# ML estimates for known or invented materials (not simulated directly)

Formula & Method & Remark & Schottky barrier to the valence band [eV] \\
\hline
N-terminated diamond(001)/TiCu interface & ML-r2SCAN with HSE06 band edges & this method failed a lab check & 1.80 \\
BP(110)/HfAl3 interface & ML-r2SCAN with HSE06 band edges & this method failed a lab check & 0.67 \\
Pt3Pb on F-terminated diamond(111) & ML-r2SCAN with HSE06 band edges & this method failed a lab check & 4.25 \\
InAlAs2(001)/MoPt2Si3 interface & ML-r2SCAN with HSE06 band edges & this method failed a lab check & 0.71 \\
AlGaN2(10-10)/YSn3 interface & ML-r2SCAN with HSE06 band edges & this method failed a lab check & 2.51 \\
SiGe(001)/ErSb interface & ML-r2SCAN with HSE06 band edges & this method failed a lab check; 4f levels left out & 0.57 \\
ErSi on ZnO(0001) & ML-r2SCAN with HSE06 band edges & this method failed a lab check; 4f levels left out & 3.16 \\
Si(111)/VIr interface, with O segregation & ML-r2SCAN with HSE06 band edges & this method failed a lab check & 0.50 \\